# Predictions of a model fitted to DFT for known or invented materials

| compound | theory | remark | work of separation [J/m^2] |
|---|---|---|---|
| cubic SrF2(111) on a rhombohedral AgScO2(0001) substrate | ML-r2SCAN+rVV10 | this method failed a lab check | 0.73 |
| cubic IrP3(110) on a cubic SrTiO3(100) substrate | ML-r2SCAN+rVV10 | this method failed a lab check | 1.30 |
| cubic MgAg(100) on a hexagonal ZrB2(10-11) substrate | ML-r2SCAN+rVV10 | this method failed a lab check | 2.33 |
| hexagonal YCu5(10-10) on a Hf2N(10-10) [P-31m] substrate | ML-r2SCAN+rVV10 | this method failed a lab check | 3.26 |
| P42/nmc HfO2(001) on R-3m Bi2Te2Se(0001) | ML-r2SCAN+rVV10 | this method failed a lab check | 0.28 |
| cubic FeRh(110) on an orthorhombic Ca2Si(100) substrate | ML-r2SCAN+rVV10 | this method failed a lab check | 1.93 |
| orthorhombic CaAg(001) on a rock-salt KF(100) substrate | ML-r2SCAN+rVV10 | this method failed a lab check | 0.39 |
| cubic Rb2PtCl6(110) on a trigonal BaMg2Sb2(10-11) substrate | ML-r2SCAN+rVV10 | this method failed a lab check | 0.49 |
| MoY(001) [I41/amd] on an orthorhombic Sr2Ta2O7(010) substrate | ML-r2SCAN+rVV10 | this method failed a lab check | 1.58 |
| chalcopyrite CuBS2(101) on a rhombohedral SrZrN2(10-14) substrate | ML-r2SCAN+rVV10 | this method failed a lab check | 1.28 |
| tetragonal Ba2ZrO4(001) on a cubic NiAl(110) substrate | ML-r2SCAN+rVV10 | this method failed a lab check | 1.07 |
| CsCl-type PrHg(100) on a fcc Au(111) substrate | ML-r2SCAN+rVV10 | this method failed a lab check | 3.06 |
| cubic Ir(110) on a Ta2Te5(110) [C2/c] substrate, coincidence cell 3 | ML-r2SCAN+rVV10 | this method failed a lab check | 2.22 |
| cubic Mo3Ga(100) on a cubic CsPbCl3(110) substrate | ML-r2SCAN+rVV10 | this method failed a lab check | 1.25 |
| P63mc InN(10-10) on I-42d CuGaSe2(110), fit 2 | ML-r2SCAN+rVV10 | this method failed a lab check | 1.12 |
| cubic KCl(110) on a hexagonal CdS(11-20) substrate | ML-r2SCAN+rVV10 | this method failed a lab check | 0.38 |